Estimates, from a fitted model

ML-estimated E_g [electronvolts]:
F0.85Cl0.15, 5.63
Sr0.98Ni0.02Fe12O19, 2.00
IrNF [R-3m], 1.43
Ba2YInO5, 3.77
LiSrPS4, 3.80
GaHo4AsS9, 2.26
Mn0.02Fe0.98AgSe2, 0.32
MnBa2P2, 0.90
Na2Cs6Si6K2Se17, 2.65
Rb2Pd0.75Pt0.25Cl6, 1.87
Ba0.2Sr0.8HfAs2O8, 4.79
Ag0.4Sc0.8Sn0.6Se2, 0.95
EuTe0.3S0.7, 1.81
LaBiO3, 2.70
Al3Cs3Sb4Se3S9, 2.29
SiCrCuSe4, 1.02
Ru2Ba2S3O2, 0.34
ZnSmAsSe, 1.34
Mg2Si0.54Sn0.46, 0.54
SnK2Br4I2 [Fm-3m], 1.93
Ta2Tl2PdSe6, 0.63
Rb1.4K0.6PdSe2 [Immm], 1.49
TaCu3Se2O2 [P-43m], 2.39
ordered MnSe0.5S0.5, 2.92
TbTeBr, 1.97
YCuSSe, 2.12
Li4Sn0.25Si0.75Se4, 2.83
BaSe0.95S0.05, 3.41
BiI0.12Br0.88, 0.29
KAl0.4Te1.6O6 [Fd-3m], 2.21
BaSiAg2Se4, 1.79
Sn8Te3Se5, 0.44